Surrogate-model predictions for real and hypothetical materials (not simulated directly):

Ba7I2F12 (space group P-6) | ML-HSE | birefringence 0.018
cesium tetrathiotungstate (space group Pnma) | ML-HSE | birefringence 0.027
Sr2WO5 (space group Pnma) | ML-r2SCANh, of the electrons alone, at long wavelengths | birefringence 0.056
CrY3S6 (space group R-3) | ML-HSE | birefringence 0.042
Mg2Y6BaO12 (space group P-6) | ML-r2SCAN+U and HSE06 | birefringence 0.033
HfLa2N2Se2 (space group I4/mmm) | ML-HSE | birefringence 0.053
BaGe5O11 (space group P2_1/c) | ML-r2SCANh, of the electrons alone, at long wavelengths | birefringence 0.028
SiAs7Ir9Se29 (space group P2_1) | ML-r2SCAN and r2SCAN+rVV10 | birefringence 0.123